Estimated by a model fitted to DFT

Task: estimate the ML-r²SCAN+rVV10 result for the Zr-ended ZrB2(0001)/V(110) interface (remark: this method has passed no lab check, and failed one on pairs that react).
Answer: interface separation energy 4.44 J m-2

Task: estimate the ML-r²SCAN+rVV10 result for Sb(0001) on Sc2Si2O7(110) (thortveitite structure) (remark: this method failed a lab check: a work of adhesion's change between two substrates).
Answer: interface separation energy 0.29 J m-2